## Ta₂C(01-11) [P-3m1] with a NdMg₂(100) [Fd-3m] overlayer
ML-r2SCAN+rVV10 results
remark: this method failed a lab check
work of separation: 2.54 J/m²

## Au₃SnBi (Pnma, no. 62), (001) surface plane
an ML model of the study of adsorption in HSE06+D4 (starting from r2SCAN's structures) results
adsorption energy of O by HSE06+D4: 1.59 eV